Machine-learning estimates, not calculations

R-3m PdCoO2(0001) covered by I4/mmm TiAl3(112)
functional: ML-r²SCAN+rVV10
work of separation W_sep: 5.88 J/m²

P63/mcm Zr5Al3C(10-11) on R-3m NaInS2(10-14)
functional: ML-r²SCAN+rVV10
remark: this method failed a lab check: work of separation
work of separation W_sep: 1.98 J/m²

I4/m Ti4O5(100) covered by P-6m2 MoP(10-10)
functional: ML-r²SCAN+rVV10
work of separation W_sep: 2.73 J/m²

P6_3/mmc Nb2AlC(0001) covered by Fm-3m Pd(100)
functional: ML-r²SCAN+rVV10
work of separation W_sep: 5.74 J/m²

V(110)/Sn-terminated SrSnO3(010)
functional: ML-r²SCAN+rVV10
remark: this method failed a lab check: a work of adhesion's change between two substrates
work of separation W_sep: 4.65 J/m²

P63/mmc MoTe2(0001) on P63/mmc Na3Sb(10-10)
functional: ML-r²SCAN+rVV10
work of separation W_sep: 0.27 J/m²

Fd-3m Ag2MoO4(110) covered by P4_2/nmc ZrO2(100)
functional: ML-r²SCAN+rVV10
work of separation W_sep: 1.41 J/m²

Cmce Ga(111) covered by Immm Ti3B4(001)
functional: ML-r²SCAN+rVV10
work of separation W_sep: 3.05 J/m²

R-3m AgScO2(0001) covered by P-3m1 NiTe2(0001)
functional: ML-r²SCAN+rVV10
remark: this method failed a lab check: work of separation
work of separation W_sep: 1.19 J/m²

Cmcm ScSi(001) covered by P6_3/mmc Ta2AlC(0001)
functional: ML-r²SCAN+rVV10
work of separation W_sep: 3.69 J/m²

P2_1/m TaSe3(10-2) covered by P2_1/m Nb2Se3(10-1)
functional: ML-r²SCAN+rVV10
work of separation W_sep: 0.39 J/m²

P6_3/mmc CuScO2(11-22) covered by Pm-3m Ti3AlN(110)
functional: ML-r²SCAN+rVV10
remark: this method failed a lab check: work of separation
work of separation W_sep: 3.57 J/m²

P42/mnm CoGa3(001) on Pm-3m SrHg(100)
functional: ML-r²SCAN+rVV10
work of separation W_sep: 2.07 J/m²

P4_2/mnm MgSb2O6(101) covered by Immm CsS(010)
functional: ML-r²SCAN+rVV10
work of separation W_sep: 0.72 J/m²

CuZn(110)/CaO(001)
functional: ML-r²SCAN+rVV10
remark: this method failed a lab check: a work of adhesion's change between two substrates
work of separation W_sep: 0.87 J/m²

I4/m Ba2CaWO6(001) covered by Pm-3m ScF3(100)
functional: ML-r²SCAN+rVV10
work of separation W_sep: 1.64 J/m²

CuZn(110)/CaMoO4(001)
functional: ML-r²SCAN+rVV10
remark: this method failed a lab check: a work of adhesion's change between two substrates
work of separation W_sep: 0.49 J/m²

P-3m1 MgI2(01-11) covered by Pnma IrSi(101)
functional: ML-r²SCAN+rVV10
remark: this method failed a lab check: work of separation
work of separation W_sep: 0.43 J/m²

I-4 Ni3P(100) covered by P4/mbm Ta3B2(110)
functional: ML-r²SCAN+rVV10
work of separation W_sep: 4.86 J/m²

I-43m Pd16S7(110) on Fd-3m HfMo2(110)
functional: ML-r²SCAN+rVV10
work of separation W_sep: 4.57 J/m²

P6_3mc MgTe(10-10) covered by Fm-3m Pt(100)
functional: ML-r²SCAN+rVV10
remark: this method failed a lab check: work of separation
work of separation W_sep: 2.14 J/m²

Fm-3m KF(100) covered by Cc Cu2SnS3(010)
functional: ML-r²SCAN+rVV10
work of separation W_sep: 0.45 J/m²

P6_3mc BeO(10-10) covered by P-3m1 Ni2In3(10-10)
functional: ML-r²SCAN+rVV10
remark: this method failed a lab check: work of separation
work of separation W_sep: 1.08 J/m²

Pmn2_1 Ag3PS4(100) covered by Ccce AuSn4(110)
functional: ML-r²SCAN+rVV10
remark: this method failed a lab check: work of separation
work of separation W_sep: 0.78 J/m²

Fm-3m ZrB12(110) covered by P6_3/mmc Zn(0001)
functional: ML-r²SCAN+rVV10
work of separation W_sep: 2.27 J/m²

I4/mmm TaNi2(001) covered by C2/m TaAs2(10-1)
functional: ML-r²SCAN+rVV10
work of separation W_sep: 2.89 J/m²

I4_1/amd Mg2NF(001) covered by I4/mmm TiH2(112)
functional: ML-r²SCAN+rVV10
remark: this method failed a lab check: work of separation
work of separation W_sep: 1.77 J/m²

Pm-3m NbIr3(111) on Pm-3m VTc(100)
functional: ML-r²SCAN+rVV10
work of separation W_sep: 5.35 J/m²

Fm-3m Co2MnSi(111) covered by P4_2/nmc Nb4O5(201)
functional: ML-r²SCAN+rVV10
work of separation W_sep: 2.91 J/m²

Cmcm ScGe(010) covered by Fm-3m Cu(111)
functional: ML-r²SCAN+rVV10
work of separation W_sep: 2.32 J/m²

F-43m AgI(111)B covered by Pm-3m HoTl(111)
functional: ML-r²SCAN+rVV10
remark: this method failed a lab check: work of separation
work of separation W_sep: 1.4 J/m²

Pnma HfSi(001) covered by P6_3/mmc PdTe(0001)
functional: ML-r²SCAN+rVV10
work of separation W_sep: 2.7 J/m²